Zr₃AuAl₃ intermetallic (space group Cmcm)
functional: ML-r²SCAN
interband ε_2 at 1.25 eV: 23.7

Ag₂PdAs₂O₇ (space group C2/c)
functional: ML-r²SCAN
stiffness coefficient c66: 10.6 GPa